Learned estimates of DFT results for materials that may not exist (not simulated directly):

According to ML-DFT-r2SCAN, a-Te0.67Pb0.33O1.67 (remark: a learned potential made the glass) has a dielectric constant κ (static) of 22.